Estimates, from a fitted model

# ML-estimated elastic constant C11 [GPa]; ML-estimated highest zone-center phonon frequency [cm-1]
Ag0.97Au0.03 = 128, 174
EuTi0.84Nb0.16O3 = 304, 662
Ni3Co0.77Bi0.23 = 254, 271
Ga2Mn = 163, 264
TlSbS4 = 40.4, 421
Ag0.49Ge0.51 = 107, 204
Au2Ta = 302, 156
Fe2Yb3Br13 = 33.1, 245
Fe13Mg = 208, 339
Se0.15Te0.85 = 32.1, 167
HfC0.9016N0.0784 = 513, 607
Hf0.1Ta0.9 = 255, 181
Hf(TeO4)2 = 272, 899
BiNa2KCl6 (space group Fm-3m) = 31.8, 262
ordered Na0.5Cs0.5Cl = 38.3, 188
Te0.4S0.6 = 22.3, 354
CeS0.6O1.4 (space group Fm-3m) = 223, 504
O9Re2STb2 = 192, 1005
Mg3Se2Br2 = 76, 328
Mn4CuGeB2 = 248, 564
ZnCsF3 = 81, 415
Mg0.96Mn0.04O2H2 = 156, 3979
AlCrRu2 (space group Fm-3m) = 342, 307
Nb3Sb0.8Ge0.2 = 300, 269
Al2Mg3Ge3O12 = 273, 913
Ba5P3O12F = 107, 1089
Ga2NiGe3O7 = 144, 779
Fe1.13Ni2.87 = 245, 297
CoTlF3 = 129, 400
Co3AsTe3 = 104, 298
AgP3I10 = 17.9, 351
MoNbV0.85Ta0.15 = 327, 318